Estimates from a network trained on simulations for known or invented materials (not calculations)

ML-r²SCAN shifted to the HSE06 gap predicts that InTiNbO6 (space group P-31c) has a refractive index at 589 nm (along c) of 2.20.

ML-r²SCAN+U+rVV10 shifted to the HSE06 gap gives Na6Mn3Br14 (space group P3) a refractive index at 589 nm (along c) of 1.78.

ML-r²SCAN+rVV10 shifted to the HSE06 gap gives CsK3Na2P2 (space group P3m1) a refractive index at 589 nm (along c) of 3.16.

ML-r²SCAN shifted to the HSE06 gap predicts that Ba3FeSbO7 (space group I4mm) has a refractive index at 589 nm (along c) of 2.08.

ML-r²SCAN+rVV10 shifted to the HSE06 gap gives SrEr2Te4 (space group R-3m) a refractive index at 589 nm (along c) of 2.93.

ML-r²SCAN+rVV10 shifted to the HSE06 gap predicts that Al2OSe2 (space group Ibam) has a refractive index at 589 nm (along c) of 2.38.

ML-r²SCAN+rVV10 shifted to the HSE06 gap predicts that C10H11Cl4GaCo2 (space group Cmc2_1) has a refractive index at 589 nm (along c) of 1.79.

ML-r²SCAN+U shifted to the HSE06 gap predicts that Ra4MnTiO8 (space group Cmmm) has a refractive index at 589 nm (along c) of 2.33.

ML-r²SCAN+rVV10 shifted to the HSE06 gap gives Na2CuAsS4 (space group I-4) a refractive index at 589 nm (along c) of 2.59.

ML-r²SCAN+rVV10 shifted to the HSE06 gap gives MgP8Te (space group P2_1/m) a refractive index at 589 nm (along c) of 3.51.

ML-r²SCAN shifted to the HSE06 gap predicts that Pb2NpF6 (space group P-31m) has a refractive index at 589 nm (along c) of 1.75.

ML-r²SCAN+rVV10 shifted to the HSE06 gap gives C10H6Cl2N2S2 (space group P-1) a refractive index at 589 nm (along c) of 2.01.

ML-r²SCAN shifted to the HSE06 gap gives Ca2PrCu2GaO7 (space group Ima2) a refractive index at 589 nm (along c) of 2.39.

ML-r²SCAN shifted to the HSE06 gap gives FrTlZnNF9 (space group Imma) a refractive index at 589 nm (along c) of 1.59.

ML-r²SCAN+U shifted to the HSE06 gap gives FeTaO4 (space group Pna21) a refractive index at 589 nm (along c) of 2.31.

ML-r²SCAN+rVV10 shifted to the HSE06 gap gives Hf2Zr2TeSe7 (space group C2/m) a refractive index at 589 nm (along c) of 3.84.

ML-r²SCAN+U shifted to the HSE06 gap predicts that TlMnAgF6 (space group P312) has a refractive index at 589 nm (along c) of 1.83.

ML-r²SCAN shifted to the HSE06 gap + SOC gives Na2MnPbCl6 (space group R3) a refractive index at 589 nm (along c) of 1.89.

ML-r²SCAN+rVV10 shifted to the HSE06 gap predicts that TaHTeBr (space group R3m) has a refractive index at 589 nm (along c) of 3.15.

ML-r²SCAN shifted to the HSE06 gap gives Bi15Sc16WO48 (space group R3) a refractive index at 589 nm (along c) of 2.36.

ML-r²SCAN shifted to the HSE06 gap gives Li2HgRuF8 (space group Cmmm) a refractive index at 589 nm (along c) of 1.70.

ML-r²SCAN+rVV10 shifted to the HSE06 gap gives CsKZn2Sb2 (space group P-3m1) a refractive index at 589 nm (along c) of 2.69.

ML-r²SCAN+rVV10 shifted to the HSE06 gap gives Sr5Sb2OS (space group P4/mmm) a refractive index at 589 nm (along c) of 2.90.

ML-r²SCAN+rVV10 shifted to the HSE06 gap predicts that KNaZnSiSe4 (space group Amm2) has a refractive index at 589 nm (along c) of 2.38.